# Machine-learning estimates for known or invented materials

- IrNi₂Ta(131) surface (Cmcm, orthorhombic): ML-DFT (r2SCAN) surface energy 2.61 J/m2
- Al₂CuO₄ (P4₂/mcm, tetragonal): ML-r2SCAN+U shear modulus 86 GPa